Y-doped Al at 750 K by ML-r²SCAN -> free energy of segregation to grain boundaries -0.9 eV
Se solute in hcp Co at 400 K by ML-r²SCAN -> free energy of segregation to grain boundaries -0.8 eV
Se-doped Ti at 450 K by ML-r²SCAN -> free energy of segregation to grain boundaries -0.6 eV
Be-doped Mo at 550 K by ML-r²SCAN -> free energy of segregation to grain boundaries -1.4 eV
Se-doped Ru at 450 K by ML-r²SCAN -> free energy of segregation to grain boundaries -1.3 eV
In-doped Pt at 900 K by ML-r²SCAN -> free energy of segregation to grain boundaries -0.2 eV
Zr-doped Ag at 600 K by ML-r²SCAN -> free energy of segregation to grain boundaries -0.1 eV
Si-doped Pd at 450 K by ML-r²SCAN -> free energy of segregation to grain boundaries -1.0 eV
Zr-doped Ir at 600 K by ML-r²SCAN -> free energy of segregation to grain boundaries -0.8 eV
Se-doped Mo at 550 K by ML-r²SCAN -> free energy of segregation to grain boundaries -1.5 eV
Re-doped Al at 700 K by ML-r²SCAN -> free energy of segregation to grain boundaries -0.3 eV
Nb in Ti at 800 K by ML-r²SCAN -> free energy of segregation to grain boundaries -0.3 eV
Zn-doped Au at 900 K by ML-r²SCAN -> free energy of segregation to grain boundaries -0.2 eV
K-doped Au at 450 K by ML-r²SCAN -> free energy of segregation to grain boundaries -1.0 eV
Au-doped Cu at 800 K by ML-r²SCAN -> free energy of segregation to grain boundaries -0.3 eV
Ru-doped Ta at 600 K by ML-r²SCAN -> free energy of segregation to grain boundaries -0.4 eV
Hf-doped Ta at 500 K by ML-r²SCAN -> free energy of segregation to grain boundaries -0.5 eV
Mn-doped Ni at 550 K by ML-r²SCAN -> free energy of segregation to grain boundaries -0.2 eV
Cd in W at 400 K by ML-r²SCAN -> free energy of segregation to grain boundaries -1.5 eV
Ba-doped Au at 450 K by ML-r²SCAN -> free energy of segregation to grain boundaries -1.7 eV
Sn in Ru at 400 K by ML-r²SCAN -> free energy of segregation to grain boundaries -0.7 eV
Be-doped Ni at 450 K by ML-r²SCAN -> free energy of segregation to grain boundaries -0.4 eV
Tl-doped W at 750 K by ML-r²SCAN -> free energy of segregation to grain boundaries -1.9 eV
F-doped Ni at 850 K by ML-r²SCAN -> free energy of segregation to grain boundaries -1.4 eV